compound; space group; theory; remark; ω_max(Γ) [1/cm]
CuScF4; C2/c; ML-r2SCAN+U; without LO-TO splitting; 543
YBiS3; C2/m, no. 12; ML-r2SCAN+rVV10; without LO-TO splitting; 309
ScCrGeO5; Pbam, no. 55; ML-r2SCAN+U; without LO-TO splitting; 839
Ta2Si3Ag4Sb2Se16; P-1, no. 2; ML-r2SCAN+rVV10; without LO-TO splitting; 478
La4Hf3O12; R-3; ML-r2SCAN; without LO-TO splitting; 721
Ag2CuNiO4; P2/m, no. 10; ML-r2SCAN+U; without LO-TO splitting; 595
AgVO3; C2/c; ML-r2SCAN; without LO-TO splitting; 933
Ba4Sr6Zn10Te5S5O10; R3, no. 146; ML-r2SCAN; without LO-TO splitting; 590
Ca2NbMoN5; Cmc2_1, no. 36; ML-r2SCAN; without LO-TO splitting; 932
NdLuHRhSe4; P2_1, no. 4; ML-r2SCAN; without LO-TO splitting; 1113
MnSi2B2O8; P321; ML-r2SCAN+U; without LO-TO splitting; 1249
NaErHf2O6; Pmn2_1, no. 31; ML-r2SCAN+rVV10; without LO-TO splitting; 798
Y3Mg2NbS8; R-3m, no. 166; ML-r2SCAN; without LO-TO splitting; 351
Ca2SrBi2; Cmc2_1, no. 36; ML-r2SCAN+rVV10; without LO-TO splitting; 203
Sr3MgPtO6; R-3c, no. 167; ML-r2SCAN; without LO-TO splitting; 631
RaSc3GeCO9; P2/m, no. 10; ML-r2SCANh; without LO-TO splitting; 1462
Bi4FeAl3O12; R3c, no. 161; ML-r2SCAN; without LO-TO splitting; 763
Sm2HfThBi6O16; Ia-3, no. 206; ML-r2SCAN; without LO-TO splitting; 677
SrAs2; P2_1/c, no. 14; ML-r2SCAN+rVV10; without LO-TO splitting; 241
TlNbS3; Pnma, no. 62; ML-r2SCAN+rVV10; without LO-TO splitting; 412
Li3PdBi2; P-3m1, no. 164; ML-r2SCAN; without LO-TO splitting; 331
CaMg9Zr2Sn4O22; P2_1/m, no. 11; ML-r2SCAN; without LO-TO splitting; 738
Rb3LaPu2S6; C2/m, no. 12; ML-r2SCAN+rVV10; without LO-TO splitting; 266
LaIrSi2; Cmcm, no. 63; ML-r2SCAN; without LO-TO splitting; 375
Pt5SeS4; P4_2/m, no. 84; ML-r2SCAN; without LO-TO splitting; 444
Nd2TeSe2; P43; ML-r2SCAN+rVV10; without LO-TO splitting; 185
Al3MnTe2S2; Cmm2, no. 35; ML-r2SCAN; without LO-TO splitting; 451
C2H9CoNO7P2; P-1; ML-r2SCAN+U; without LO-TO splitting; 3454
Sr21Gd2O24; P2/m, no. 10; ML-r2SCAN; without LO-TO splitting; 477
Mn3Cu5Mo3O16; P21; ML-r2SCAN; without LO-TO splitting; 870
OsRe3; P2/m, no. 10; ML-r2SCAN; without LO-TO splitting; 209
BaGe5O11; P2_1/c, no. 14; ML-r2SCANh; without LO-TO splitting; 932